Properties predicted by machine learning for materials that may not exist.

1. melt-quenched amorphous Y₀.₃₇Ta₀.₃Si₀.₁₉Al₀.₁₄O₁.₈₉₅: ML-HSE06 (remark: a learned potential made the glass) estimated gap with tail states 5.14 eV
2. amorphous Si59Al24Ta17 oxide: ML-HSE06 (remark: a learned potential made the glass) estimated gap with tail states 5.03 eV